1T-TaSe2 contact to monolayer ZrS3 by ML-r²SCAN+rVV10 => unrelaxed work of separation 0.28 J/m²